Estimates from a network trained on simulations for possibly hypothetical materials (not first-principles results)

[ML-r2SCAN+rVV10] amorphous Zn88Fe12 oxide (remark: a learned potential made the glass): density = 5.5 g/cm³
[ML-r2SCAN+rVV10] Ga0.73Zr0.14Sn0.13O1.64 glass (remark: a learned potential made the glass): density = 5.5 g/cm³
[ML-r2SCAN+rVV10] La0.59Hf0.24Zr0.17O1.7 glass (remark: a learned potential made the glass): density = 6.8 g/cm³
[ML-r2SCAN+rVV10] Zr0.86Ge0.14Ox glass (remark: a learned potential made the glass): density = 5.4 g/cm³
[ML-r2SCAN+rVV10] S0.57Ga0.36Ge0.07 glass (remark: a learned potential made the glass): density = 3.5 g/cm³
[ML-r2SCAN+rVV10] Si0.6Ca0.23Al0.17O1.69 glass (remark: a learned potential made the glass): density = 2.6 g/cm³
[ML-r2SCAN+rVV10] Se0.49Te0.32Y0.19 glass (remark: a learned potential made the glass): density = 5.2 g/cm³
[ML-r2SCAN+rVV10] In0.58Te0.42 glass (remark: a learned potential made the glass): density = 6.1 g/cm³
[ML-r2SCAN meta-GGA] H0.55Co0.36Ta0.09 glass (remark: a learned potential made the glass): density = 8.2 g/cm³
[ML-r2SCAN+rVV10] amorphous Ga77As23 oxide (remark: a learned potential made the glass): density = 5.0 g/cm³
[ML-r2SCAN+rVV10] Se0.64As0.23Te0.13 glass (remark: a learned potential made the glass): density = 4.6 g/cm³
[ML-r2SCAN+rVV10] La0.54Bi0.27Al0.14Ba0.05O1.48 glass (remark: a learned potential made the glass): density = 6.5 g/cm³
[ML-r2SCAN+rVV10] Te0.5Sb0.26S0.24 glass (remark: a learned potential made the glass): density = 5.2 g/cm³
[ML-r2SCAN+rVV10] Ge0.37Te0.28Se0.24Sb0.11 glass (remark: a learned potential made the glass): density = 5.3 g/cm³
[ML-r2SCAN+rVV10] hafnium niobium zirconium oxynitride glass (Nb/(Hf+Nb+Zr) = 0.11, Zr/(Hf+Nb+Zr) = 0.11, N/(N+O) = 0.19) (remark: a learned potential made the glass): density = 8.8 g/cm³
[ML-r2SCAN+rVV10] Si0.35Al0.3Zn0.28Ba0.07O1.5 glass (remark: a learned potential made the glass): density = 3.5 g/cm³
[ML-r2SCAN+rVV10] silicon tellurium zirconium oxynitride glass (Te/(Si+Te+Zr) = 0.27, Zr/(Si+Te+Zr) = 0.19, N/(N+O) = 0.47) (remark: a learned potential made the glass): density = 4.2 g/cm³
[ML-r2SCAN meta-GGA] amorphous Zr48Ti52 (remark: a learned potential made the glass): density = 5.7 g/cm³
[ML-r2SCAN meta-GGA] glassy Mo0.83Ti0.12Ta0.05 (remark: a learned potential made the glass): density = 9.6 g/cm³
[ML-r2SCAN+rVV10] Ti0.61Li0.39O1.42 glass (remark: a learned potential made the glass): density = 3.5 g/cm³
[ML-r2SCAN meta-GGA] glassy Co0.74La0.18B0.08 (remark: a learned potential made the glass): density = 7.7 g/cm³
[ML-r2SCAN meta-GGA] glassy Fe0.43Co0.41Zr0.16 (remark: a learned potential made the glass): density = 7.9 g/cm³
[ML-r2SCAN+rVV10] Ta0.84B0.08Al0.08O2.34 glass (remark: a learned potential made the glass): density = 6.9 g/cm³
[ML-r2SCAN+rVV10] Ti0.73B0.18Te0.09O1.91 glass (remark: a learned potential made the glass): density = 3.8 g/cm³